Rough figures, taken from calculations and perturbed at random.

According to approximate r²SCAN+rVV10, the W_sep for tetragonal Ag2BaGeS4 (110) grown on cubic argon (110) equals 0.48 J m-2.
In the case of vacancy-assisted diffusion of substitutional tantalum on titanium sites in anatase titanium(IV) oxide (q=-3) (remark: The r2SCAN search in 96 sites also met a path whose top is at only about 2.3 eV), the maximum E_saddle among steps that move the dopant from approximate r2SCAN is about 1.85 eV.
In this work, the 3D migration barrier for Na_i migration in Ge (germanium) (q=+1) at the approximate r2SCAN level is 0.71 eV.
What does approximate r2SCAN give for the interfacial segregation energy (Si bulk reference) of Se in place of Ge or Si at the interface of Si0.75Ge0.25 on Si(110) (1.19×10¹⁴ per cm²) (remark: the alloy is an ordered stand-in)? -0.1 eV.
